HfS$_3$(001) with a Hf(10$\bar{1}$1) overlayer; ML-r2SCAN+rVV10 with HSE06 band edges (remark: this method failed a lab check); Schottky barrier Φ$_n$: -0.11 eV
Pm-3m PrHg(111) on I-42m Cu2CdSnTe4(101); ML-r2SCAN+rVV10 with HSE06 band edges (remark: this method failed a lab check; 4f levels left out); Schottky barrier Φ$_n$: 0.07 eV